Estimated by a model fitted to DFT

ML-estimated HSE06 predicts that a complex of a manganese interstitial and interstitial sodium in diamond cubic Si (Fd-3m) has a binding energy (positive if they attract) (between neutral defects) of 0.35 eV. estimated HSE06 gives P substituting for N beside Ge at an Al site in wurtzite AlN (P63mc) (remark: shallow levels aren't counted) a +2/+1 ionization level above the VBM of 0.19 eV.